| formula | symmetry | functional | remark | result |
|---|---|---|---|---|
| ScHf5C6 | C2/m | ML-r²SCAN | - | estimated band gap 0.00 eV |
| crystalline Hf3WN4/a-HfSiO4 | - | ML-r²SCAN | a learned potential made the glass; this method failed a lab check | effective work function 4.88 eV |
| largely disordered LaMo/a-HfO2, interfacial oxygen 2 nm⁻² | - | ML-r²SCAN | a learned potential made the glass; this method failed a lab check | effective work function 3.30 eV |
| TlW2RhO9 | P2_1 | ML-GW (G0W0 from r²SCAN) | - | estimated band gap 1.47 eV |